Rough figures, taken from calculations and perturbed at random.

For a Mg atom occupying a Si lattice site adjacent to a vanadium atom occupying a Si lattice site in 4H-carborundum (P6$_3$mc, No. 186), we find the approximate HSE06 binding energy of the complex for neutral defects (positive means attraction) to be about 0.88 eV.
Next is the point defect Ga$_{Al}$ in corundum (aluminum(III) oxide) (remark: some electrons of Ga_Al(-2) may be the host's own), where approximate HSE06 puts the metastable (2-/-) thermodynamic transition level above the valence band edge at about 6.7 eV.
In the approximate HSE06 description of Al$_{C}$–S$_{C}$ in diamond (carbon), the (-/0) thermodynamic transition level below the conduction band edge is 1.17 eV.
The approximate r2SCAN prediction for the interface segregation energy with respect to a bulk-like site in GaAs of Mg in place of Al or Ga at the interface of Al0.25Ga0.75As on GaAs(001) (0.78×10¹⁴ per cm²) is about 0.01 eV.
For a system consisting of a SiH/molybdenum disulfide heterobilayer (remark: this method failed a lab check: barrier for holes), the approximate r2SCAN+rVV10 with HSE06 band edges VBO (bottom layer − the top layer) is -0.68 eV.
As for migration of the Br interstitial in rhombohedral yttrium oxide fluoride (R-3m, No. 166, rhombohedral, q=+1), the 3D migration barrier with approximate HSE06 comes out at 2.28 eV.
Checked the approximate r2SCAN with HSE06 band edges electron injection barrier for a ScGa/beryllium telluride (001) stack (remark: this method failed its lab check) and got about 1.2 eV.
